Rough figures, taken from calculations and perturbed at random

At the approximate HSE06 level, fluorine in place of one oxygen atom paired with an Y_Hf substitution in ferroelectric orthorhombic HfO2 shows a ε(+1/0) above the valence band maximum of 0.23 eV.